Estimates, from a fitted model

# ML-estimated Debye temperature [K]; ML-estimated bulk modulus [gigapascals]; ML-estimated linear expansion coefficient [10⁻⁶/K]; ML-estimated enthalpy of formation from the elements [eV per atom]
Ba2Y0.5Sm0.5Cu3O6.85 390, 111, 15.1, -2.1
LiIr₁.₇Si₀.₃ (lithium iridium silicide) 288, 202, 10.3, -0.38
Ba-Sr-Pb compound Ba₀.₇₈Sr₀.₂₂Pb₃ 129, 34.2, 21.1, -0.46
Sr2S3(AsO)2 253, 36.9, 17.1, -1.7
DyTm₂As₃ (dysprosium thulium arsenide) 293, 86, 10.6, -1.6
Ge₃Ir₇ 268, 273, 8.6, -0.18
Ba₃C₄Ge₄ 233, 42.7, 13.5, -0.18
B₁.₁₂P₁.₈₈Mo₅ (No. 140) 495, 275, 7.5, -0.47
LiTaB₂ (lithium tantalum boride) 531, 159, 8.4, -0.60
Si₂Ir₂O 302, 201, 7.0, -1.0
YbCo₆As₄ (ytterbium cobalt arsenide) 351, 152, 13.3, -0.47
BaOs2 152, 111, 8.9, 0.20
AlAs₃S₆ 211, 15.6, 22.0, -0.45
Al-Zn-Bi compound Al₄Zn₅Bi₅ 193, 48.6, 11.8, -0.05
TlFe₃Br₉ (thallium iron bromide) 130, 15.6, 23.9, -0.76
FeAgGe 270, 111, 17.3, 0.06